orthorhombic Mn2V3Cr6SnTe22 in No. 62, (100) facet by ML-r2SCAN+rVV10 => workfunction 5.13 eV
orthorhombic Au3Ga2Sn intermetallic in No. 51, neutral missing Sn atom, in the tin-rich limit by ML-DFT (r2SCAN) => energy of formation 0.80 eV